Surrogate-model predictions

Within ML-HSE06, a complex of Nb in place of one In atom and a Se atom occupying a P site in zinc-blende InP is found to have a neutral binding energy of 0.31 eV.
Within surrogate HSE06, the first-neighbour pair formed by one Fe atom in place of a host Ti atom and a single H interstitial in tetragonal SrTiO3 is found to have a binding energy (positive if they attract) (Fermi level at mid-gap) of 0.08 eV.
Within estimated hybrid DFT (HSE06), a defect pair of a native O interstitial and a vanadium interstitial defect in monoclinic ZrO2 is found to have a complex binding energy (O_i^-2 + vanadium_i^-1 -> (O_i-vanadium_i)^-3, energy cost of separating the pair) of 0 eV.
B at a site normally held by Mo next to substitutional Se on the S site in 2H-MoS2 (space group P63/mmc) was studied in ML-predicted HSE06, where its binding energy (Fermi level at mid-gap) equals 0.15 eV.